Approximate values from a learned model for known or invented materials:

Task: estimate the ML-r²SCAN+U, with HSE06's ε∞ result for monoclinic Ca₃WO₇ in P2₁/c.
Answer: εs 24.4

Task: estimate the ML-r²SCANh result for monoclinic KC₃O₄N₃ in P2₁/m.
Answer: εs 5.94